Surrogate-model predictions.

ML-r2SCAN meta-GGA gives amorphous Fe67Si25P8 oxide (remark: a learned potential made the glass) a static dielectric constant of 9.3. ML-r2SCAN meta-GGA gives amorphous HfO2–ZrO2–Y2O3 (66 mol% HfO2, 29.3 mol% ZrO2, 4.7 mol% Y2O3) (remark: a learned potential made the glass) a static dielectric constant of 20.6. ML-r2SCAN meta-GGA gives amorphous Ge34Sb19Te38S9 (remark: a learned potential made the glass) a static dielectric constant of 34.8. ML-r2SCAN meta-GGA gives amorphous Si90Cu10 oxide (remark: a learned potential made the glass) a static dielectric constant of 4.12.